{"compound": "a-SiO2–Ni3Ga interface", "method": "ML-r2SCAN meta-GGA", "remark": "a learned potential made the glass", "unrelaxed interfacial separation energy per unit area [J/m²]": 0.4}
{"compound": "(210) Sr2SnS4 surface", "space_group": "F-43m", "method": "ML-r2SCAN+rVV10", "ionization potential (IP) [eV]": 5.1}
{"compound": "Sr2PaN3", "space_group": "P6_3", "method": "ML-r2SCAN+rVV10", "electron band mass [mₑ]": 1.1}
{"compound": "Br impurity in Au at T = 650 K", "method": "ML-r2SCAN meta-GGA", "free energy change per solute atom on segregation from the bulk to grain boundaries [eV]": -0.6}
{"compound": "Si0.46875Ge0.53125/Si0.375Ge0.625 heterojunction (substrate: Si(110))", "method": "ML-HSE06 + SOC", "remark": "this method failed a lab check", "conduction band offset (Si0.375Ge0.625 relative to Si0.46875Ge0.53125) [eV]": 0.0}
{"compound": "a-Y30.7Hf5.9Sr2.8O60.6", "method": "ML-r2SCAN+rVV10", "remark": "a learned potential made the glass", "ΔEf [eV per atom]": -3.8}
{"compound": "a-SiO2/(Ba,Rb)Ox/a-HfO2 (Ba:Rb = 50:50 in the interlayer)", "method": "ML-r2SCAN meta-GGA", "remark": "a learned potential made the glass; this method failed a lab check; the HfO2 is largely crystalline", "Vt shift [V]": -1.80}
{"compound": "C2/m TaAs2(20-1) on Pnma CaZrO3(010), fit 2", "method": "ML-r2SCAN+rVV10 with HSE06 band edges", "remark": "this method failed a lab check", "n-type Schottky barrier height [eV]": 2.3}